Rough figures, taken from calculations and perturbed at random.

For a system consisting of Cl (interstitial) at the boundary between the Si0.5Ge0.5 layer and the underlying Si(110) (1.19·10¹⁴ at./cm²) (remark: the alloy is an ordered stand-in), the approximate DFT-HSE06 segregation energy (from the interior of Si0.5Ge0.5) is about 0.04 eV.
We report the approximate DFT-r2SCAN segregation energy (from the interior of Si) for O as an interstitial at the interface of Si0.75Ge0.25 on Si(110) (1.19×10¹⁴ per cm²) (remark: the alloy is an ordered stand-in) as about -0.18 eV.
Property: segregation energy (from the interior of AlN); system: the In-on-Al or In-on-Ga substitutional defect at the interface of AlN on (0001) GaN (2.85·10¹⁴ at./cm²); approximate DFT-r2SCAN value: 0.0 eV.
Approximate DFT-HSE06 | the Cd-on-Al or Cd-on-Ga substitutional defect at the interface of Al0.25Ga0.75N on (0001) GaN (2.85·10¹⁴ at./cm²) | segregation energy (from the interior of GaN) | 0.0 eV
Checked the approximate DFT-HSE06 segregation energy (from the interior of GaAs) for Ge in place of Al or Ga at the interface of Al0.5Ga0.5As on GaAs(001) (1.56×10¹⁴ per cm²) and got about -0.1 eV.
Q: What is the approximate DFT-HSE06 segregation energy (from the interior of Al0.25Ga0.75As) for the N-on-As substitutional defect at the interface of Al0.25Ga0.75As on (001)-oriented GaAs (1.56·10¹⁴ at./cm²)? A: 0.00 eV.
Within the approximate DFT-r2SCAN approximation, the segregation energy (from the interior of GaAs) for Mn in place of Ga or In at the interface of In0.25Ga0.75As on GaAs(001) (1.56×10¹⁴ per cm²) takes the value about -0.26 eV.
The segregation energy (from the interior of Ge) that approximate DFT-r2SCAN assigns to interstitial Na at the Ge/Si(111) interface (1.95·10¹⁴ at./cm²) is -0.10 eV.
The table lists the approximate DFT-HSE06 segregation energy (from the interior of Si0.75Ge0.25) for lead occupying germanium or silicon sites at the interface of silicon grown on (001)-oriented Si0.75Ge0.25 (1.66·10¹⁴ at./cm²) (remark: the alloy is an ordered stand-in) as about -0.04 eV.
For a system consisting of substitutional Mg on the Ge site at the GaAs/Ge(110) interface (1.46·10¹⁴ at./cm²), the approximate DFT-r2SCAN segregation energy (from the interior of Ge) is about -0.35 eV.
